We used a machine-learned model to estimate what the named method would give for every value below; these are not calculations or measurements. Some random noise has been added.

For Bi on P's site next to interstitial N in zinc-blende InP (F-43m), the binding energy E_b (neutral defects, > 0 is attractive) at the ML-HSE level of theory is about 0.6 eV.
Q: What is the ML-r²SCAN relaxed work of separation for the niobium(110)/gallium nitride (10-10) junction incorporating 6.1e14 atoms/cm² of F (remark: not checked against measurements)? A: 0.9 J/m2.
In the ML-r²SCAN description of an overlayer of tungsten(110) on B-terminated dimolybdenum boride (001) with 0.89 ML of Cl at the buried interface (remark: not checked against measurements), the relaxed work of separation (impurity left on the energetically preferred surface) is about 1.03 J/m2.
At the ML-HSE level, the pair binding energy for neutral defects (positive means attraction) for interstitial Hf next to interstitial N in MgO (Fm-3m) is 7.67 eV.
In ML-r²SCAN, the relaxed work of separation associated with Ta-terminated ditantalum boride (001) covered first with a sheet density of 7.5e14 O atoms per cm² and then with silver(001) (remark: not checked against measurements) is 0.7 J/m2.
Next is a pair made of Cu on the Si site and Ti on the Si site (CuSi–TiSi) in zinc-blende SiC, where ML-HSE puts the binding energy (positive if they attract) (between neutral defects) at 0.6 eV.
This section concerns a layer of platinum(001) on a substrate of rutile-type titanium dioxide (100) with 12.3 atoms/nm² of O sandwiched between them (remark: this method failed a lab check: a work of adhesion's change between two substrates), whose work of separation (relaxed, with the impurity staying on whichever surface gives the lower energy) in ML-r2SCAN+rVV10 is 0.29 J/m2.
Question: For Pd at an interstitial site at the silicon(100) face beneath a layer of Ni2In3 (remark: an idealized interface), what is the bulk-to-interface segregation energy in ML-r²SCAN? Answer: about -1.7 eV.
We consider the lithium–titanium complex (Li_i–Ti_Si) in diamond cubic silicon, for which the ML-HSE binding energy (energy released on pairing) for neutral pair from neutral constituents is 1.0 eV.
Result for the lead(111)/niobium monoboride (010) stack with S at an areal density of 8.8 nm^-2 between the layers (remark: not checked against measurements), ML-r²SCAN level, relaxed separation energy per unit area: 0.4 J/m2.
In the case of interstitial W attached to a vacancy with three Si on neighbouring lattice sites in α-germanium, the interstitial trapping energy (energy before capture minus energy after, neutral charge states throughout) from ML-HSE is 3.9 eV.
[ML-r²SCAN] The interfacial work of separation for dimolybdenum nitride (101) coated with tin(100), with H at 1.12 monolayer coverage at the boundary (remark: not checked against measurements) is 0.43 J/m2.
Note that the ML-r²SCAN interfacial work of separation for a layer of molybdenum(110) on a substrate of SrO-terminated strontium titanate (001) with 13.2 atoms of Mg per square nanometre sandwiched between them (remark: not checked against measurements) is 1.0 J/m2.
System: the Ta–Fe complex (TaGe–FeGe) in germanium; functional: ML-HSE; E_bind for neutral defects (energy released on pairing): 2.3 eV.
ML-r²SCAN | C substituting for Si at the junction of Al0.7Ca0.3O1.35 and SiGe3(001) (remark: an idealized interface; a learned potential made the glass) | bulk-to-interface segregation energy | about -1.0 eV
Method: ML-HSE; property: binding energy (positive if they attract) (between neutral defects); structure: Ru on Si's site next to interstitial Sc in diamond cubic Si (Fd-3m); value: 1.7 eV.
